Estimates, from a fitted model

For each compound: ML-estimated band gap [eV]; ML-estimated melting temperature T_m [kelvins]
Na₂ZnGe₁.₂Si₀.₈S₆ is 3.24, 970
Na0.9Zn0.1TaO3 is 3.94, 1800
sodium titanium copper sulfide NaTiCuS₃ is 0.87, 1100
Cs3VFe4O12 is 1.35, 1200
ytterbium gadolinium sulfide YbGd₂S₄ is 1.63, 1900
P₁.₆₄As₀.₃₆O₅ is 5.72, 850
C₀.₂Ga₀.₈ (#227) is 0.82, 810
Ce₀.₉Pr₀.₁Tl₂P₂S₇ is 2.33, 1100
BeGeAs₂ is 1.44, 1400
BaSrZnN2 is 1.57, 1300
Ag₆TiSm₂Te₇O₂₇ is 2.79, 1200
YNaCr₂O₈ is 2.57, 1300
CsPS₆ is 2.88, 670
barium neodymium iron sulfide BaNd₂FeS₅ (#140) is 0.97, 1700
Si₀.₀₂₂₁Sn₀.₀₀₈Ge₀.₉₆₆C₀.₀₀₃₉ is 0.65, 940
Pb₃Na₄C₄Br₄O₄ is 3.55, 760